Learned estimates of DFT results for known or invented materials (not calculations).

MnNbCO6 (P42nm); ML-r2SCAN+U and HSE06; largest longitudinal g: 32 mV m/N
Gd16Br7ClO16F8 (P4mm); ML-r2SCAN+rVV10; electron mass (in the ab plane): 4.3 m_e
ScZnIr6 (P4/mmm); ML-r²SCAN; vibrational free energy (1000 K): -429 meV/atom
SrCaSn3 (Cmcm); ML-r²SCAN; reflectance (450 nm): 48.5 %
Ga<sub>0.625</sub>Al<sub>0.375</sub>N/Zn<sub>0.8125</sub>Mg<sub>0.1875</sub>O heterojunction grown on GaN(0001); ML-HSE06+SOC; predicted first layer's gap: 3.78 eV
Cl<sub>11</sub>LiNiZr<sub>2</sub> (P-1); ML-HSE06; electronic polarisability: 37.5 Å³ per formula unit
Cu<sub>4</sub>SbZn (F-43m); ML-r²SCAN; absorption of a small sphere in water (700 to 1350 nm): 3.10 μm²/μm³
Dy<sub>2</sub>ErK<sub>3</sub>O<sub>6</sub> (R-3m), at 300 K; ML-r²SCAN; four phonon percent of heat carrying phonons scattering: 8.9
AsO<sub>7</sub>P<sub>2</sub> (Fdd2); ML-r2SCAN+U and HSE06; largest clamped film e31f: 0.47 C/m²
MgAs<sub>4</sub> (101)/WSe<sub>2</sub> (0001), lattice match 2; ML-r2SCAN+rVV10; shortest distance across: 2.75 Å
K3VO3Se (P21/m); ML-r²SCAN; elastic constant (C33): 46 GPa
GeRbScSe<sub>3</sub> (P2<sub>1</sub>/m); ML-r2SCAN+SOC; valence spin splitting coefficient α: 0.0000 eV Å